Machine-learning estimates, not calculations

When the ScPO4(110)/ZrSiO4(110) interface is calculated with surrogate r2SCAN+rVV10, the work of separation is 1.38 J/m². When the BaTiF6(11-20)/Al4CO4(010) interface is calculated with surrogate r2SCAN+rVV10, the work of separation is 0.74 J/m². We ran surrogate r2SCAN+rVV10 on R-3m PtTe(0001) on Im-3m Ta(100) and found that its work of separation is 2.52 J/m². We ran surrogate r2SCAN+rVV10 on Pnma YScO3(110) on R-3c GaF3(01-12) and found that its work of separation is 1.83 J/m². We ran surrogate r2SCAN+rVV10 on the RuO2(110)/PdSi(011) interface and found that its work of separation is 2.28 J/m². When the HfMo2(111)/SnO(001) interface is calculated with surrogate r2SCAN+rVV10 (remark: this method failed a lab check: work of separation), the work of separation is 2.02 J/m². We ran surrogate r2SCAN+rVV10 on V(110) on an anti-CdI2-structured Ta2C(01−11) substrate (remark: this method has passed no lab check, and failed one on pairs that react) and found that its work of separation is 4.76 J/m². We ran surrogate r2SCAN+rVV10 on the Ni3P(101)/RbTbSe2(0001) interface (remark: this method failed a lab check: work of separation) and found that its work of separation is 0.54 J/m². We ran surrogate r2SCAN+rVV10 on the ZrC(100)/AgI(110) interface (remark: this method failed a lab check: work of separation) and found that its work of separation is 0.84 J/m². We ran surrogate r2SCAN+rVV10 on Ag(001) on a SiO2(100) (rutile type) substrate (remark: this method failed a lab check: a work of adhesion's change between two substrates) and found that its work of separation is 0.47 J/m². When I4/mcm Ta2B(001) on P63/mmc Re(0001) is calculated with surrogate r2SCAN+rVV10, the work of separation is 5.64 J/m². When the Ti5Si4(001)/SrCaSi(100) interface is calculated with surrogate r2SCAN+rVV10 (remark: this method failed a lab check: work of separation), the work of separation is 1.81 J/m². We ran surrogate r2SCAN+rVV10 on the CsAu(110)/BaSiO3(001) interface and found that its work of separation is 0.45 J/m². We ran surrogate r2SCAN+rVV10 on the Hf2S(10-10)/MgF2(110) interface (remark: this method failed a lab check: work of separation) and found that its work of separation is 0.48 J/m². We ran surrogate r2SCAN+rVV10 on CuZn(110) on an α-MoB-structured WB(110) substrate (remark: this method has passed no lab check, and failed one on pairs that react) and found that its work of separation is 2.94 J/m². When the Ti3AlN(100)/ScSb(100) interface is calculated with surrogate r2SCAN+rVV10, the work of separation is 3.05 J/m². We ran surrogate r2SCAN+rVV10 on the ThP(100)/TaTe4(100) interface and found that its work of separation is 0.96 J/m². When the FeAl6(100)/FeSi(110) interface is calculated with surrogate r2SCAN+rVV10 (remark: this method failed a lab check: work of separation), the work of separation is 3.52 J/m². We ran surrogate r2SCAN+rVV10 on the TiH2(112)/CaF2(110) interface (remark: this method failed a lab check: work of separation) and found that its work of separation is 0.92 J/m². When the BaMoO3(100)/SrS2(112) interface is calculated with surrogate r2SCAN+rVV10 (remark: this method failed a lab check: work of separation), the work of separation is 1.7 J/m². When RuAl(110) on La2SiO5(100) (X1 oxyorthosilicate structure) is calculated with surrogate r2SCAN+rVV10 (remark: this method failed a lab check: a work of adhesion's change between two substrates), the work of separation is 1.12 J/m². We ran surrogate r2SCAN+rVV10 on the Ru(0001)/CaTiO3(010) interface (remark: this method failed a lab check: work of separation) and found that its work of separation is 1.77 J/m². When the VTc(110)/Cu(111) interface is calculated with surrogate r2SCAN+rVV10, the work of separation is 3.95 J/m². We ran surrogate r2SCAN+rVV10 on the ScAl3(110)/Ca3WO6(10-1) interface (remark: this method failed a lab check: work of separation) and found that its work of separation is 1.91 J/m².